Please note that all values here are machine-learned estimates of the indicated method's results, not actual calculations or measurements. Some random noise has been added.

In estimated HSE06, the pair binding energy (energy of the isolated neutral defects minus that of the neutral pair) associated with interstitial Ni and Zn at a site normally held by Ge side by side in SiGe, ordered as zinc blende (the real alloy is random) is 2.1 eV.
Density functional theory with estimated HSE06 puts the pair binding energy (neutral charge states, negative if unbound) for a defect pair in Si with an interstitial Zr atom next to Se on the Si sublattice at 0.72 eV.
For the complex formed when one Ti atom in an interstitial position joins a dopant-vacancy complex of composition Te2V in silicon (remark: all defects neutral), the estimated HSE06 stepwise interstitial binding energy is about 1.8 eV.
Estimated HSE06 predicts the incremental interstitial binding energy for a single SiV defect in Ge (Fd-3m) with interstitial O attached (remark: all defects neutral) to be 3.11 eV.
